Estimates, from a fitted model

# ML-estimated high-frequency permittivity; ML-estimated band-gap energy [electronvolts]; ML-estimated bulk modulus [GPa]
KS3: 4.2, 2.4, 15
KAlTl2ZnF8: 2.5, 5.5, 51
SiZn2: 16, 0.9, 77
Mg2Sb6Pb8O25: 5.0, 3.3, 100
Mn0.05Co0.95F2 (manganese cobalt fluoride): 2.3, 5.5, 110
GdSbO4: 4.0, 4.3, 150
Pr2EuO4: 4.7, 2.0, 110
Ba1.83Mg0.21Nb1.79O6.39 (barium magnesium niobium oxide): 4.5, 3.7, 120
MnBi0.1Sb1.9Te4: 30, 0.17, 30
BaZr0.79Ti0.21O3 (barium zirconium titanium oxide): 4.6, 3.7, 150
Ba2PO4 (No. 139): 3.2, 5.9, 71
Lu2Ge2Se5: 10, 1.2, 45
SiV4S8: 11, 0.47, 90
Sm2NiO4 (samarium nickel oxide): 4.7, 3.4, 150
InSbTeO2: 10, 1.1, 53
YbNdTe3 (ytterbium neodymium telluride) (No. 62): 11, 0.76, 50
Co2TeS2: 15, 0.43, 80
FeK3I3Br2: 3.2, 2.7, 14
BrF4.9Cl0.1: 2.5, 4.0, 11
SmRhF6 (samarium rhodium fluoride): 2.5, 3.3, 23
ZnSb4O7: 4.6, 3.2, 45
Ag6Cr6Zn3As2S18: 8.0, 1.5, 66
Pm2O2.74Se0.26: 4.4, 4.1, 130
Os2Ba6ON6 (No. 148): 8, 0.40, 61